Please note that all values here are machine-learned estimates of the indicated method's results, not actual calculations or measurements. Some random noise has been added.

The estimated r2SCAN value of the interface segregation energy for MoSi2 on Ge(111) with the Bi-on-Ge substitution at the interface (remark: an idealized interface) is about -1.0 eV.
Q: What is the estimated r2SCAN dopant segregation energy (best interface site relative to the semiconductor interior, negative if the interface is preferred) for substitutional In at the interface between YSn3 and Ge(001) (remark: an idealized interface)? A: about -1.1 eV.
System: a complex of the Sc_i defect and the O vacancy at nearest-neighbour separation in MgO; functional: estimated HSE06; pair dissociation energy (energy needed to split the neutral pair into isolated neutral defects): 3.7 eV.
Estimated HSE06 predicts the pair binding energy (neutral charge states, negative if unbound) for P at a site normally held by Ca and the Cd-on-Ca substitution on neighbouring sites in CaF2 to be 1.4 eV.
